# A fitted model's guesses for known or invented materials

amorphous As40Ge17Al17Te26 by ML-r²SCAN+D3 (remark: a learned potential made the glass) => formation energy -0.2 eV/atom